Rough figures, taken from calculations and perturbed at random.

For La hopping between interstitial positions in monoclinic HfO$_2$ (3+ charge state) (remark: In r2SCAN a form with the displaced host atom further from the guest, or the host further rearranged, lies up to 0.1 eV below the lowest compact form), we find the approximate HSE06 migration energy along [1 1 0] to be about 2.5 eV.
The approximate r2SCAN ΔE$_m$ for 3D migration for K hopping between interstitial positions in AlAs (1+ charge state) is about 1.47 eV.
We consider vacancy-mediated Ag diffusion on the W sublattice in W, for which the approximate r2SCAN ΔE$_m$ for 3D migration is about 1.6 eV.
The approximate r2SCAN ΔE$_m$ for 3D migration for vacancy-mediated Si diffusion on the Rh sublattice in Rh is about 0.7 eV.
Turning to Na hopping between interstitial positions in orthorhombic Si$_2$N$_2$O (1+ charge state), the approximate HSE06 migration energy along [0 0 1] amounts to 0.63 eV.
In the case of vacancy-mediated Mn diffusion on the Ag sublattice in Ag, the ΔE$_m$ for 3D migration from approximate r2SCAN is about 0.66 eV.
Going by approximate HSE06, the ΔE$_m$ for 3D migration for Sb hopping between interstitial positions in ordered zinc-blende Si$_{0.5}$Ge$_{0.5}$ (1+ charge state) (remark: In r2SCAN a form with the displaced host atom further from the guest, or the host further rearranged, lies up to 0.2 eV below the lowest compact form; In r2SCAN the search met a form with two or more host atoms on other elements' sites, 1.3 eV under the path's top) should be 0.93 eV.
The value we adopt for the approximate HSE06 ΔE$_m$ for 3D migration of Ge hopping between interstitial positions in rhombohedral LiTaO$_3$ (4+ charge state) is about 2.80 eV.
The migration energy along [0 0 1] that approximate HSE06 assigns to Zr migration by the interstitial mechanism in Al2O3 (C2/m, θ-phase, charge +2) is 1.56 eV.
The ΔE$_m$ for 3D migration obtained with approximate r2SCAN for Zn hopping between interstitial positions in bixbyite Sc$_2$O$_3$ (2+ charge state) is 0.66 eV.
With exchange and correlation described by approximate HSE06, the ΔE$_m$ for 3D migration for Co hopping between interstitial positions in Si (neutral charge state, unpaired electrons: 1) is about 0.20 eV.
For the ΔE$_m$ for 3D migration for Al hopping between interstitial positions in GaAs (3+ charge state), the approximate HSE06 value is about 1.16 eV.
The predicted ΔE$_m$ for 3D migration for vacancy-mediated Ge diffusion on the Ga sublattice in GaAs (2- charge state), using approximate r2SCAN, is 2.1 eV.
With approximate r2SCAN, the ΔE$_m$ for 3D migration for Pt hopping between interstitial positions in Ge (neutral charge state) is 0.2 eV.
If you need the migration barrier within the (0 0 1) plane for Hf hopping between interstitial positions in GaN (4+ charge state) (remark: In r2SCAN a form with the displaced host atom further from the guest, or the host further rearranged, lies up to 0.2 eV below the lowest compact form), approximate r2SCAN gives about 1.93 eV.
The approximate r2SCAN data give the ΔE$_m$ for 3D migration for Ge hopping between interstitial positions in AlAs (2+ charge state) as 2.0 eV.
Density functional theory with approximate HSE06 puts the migration energy along [0 0 1] for Li hopping between interstitial positions in AlN (1+ charge state) at about 1.5 eV.
Property: migration energy along [0 0 1]; system: Mg migration by the interstitial mechanism in GeO2 (P3121, α-quartz, charge +2); approximate r2SCAN value: about 0.5 eV.
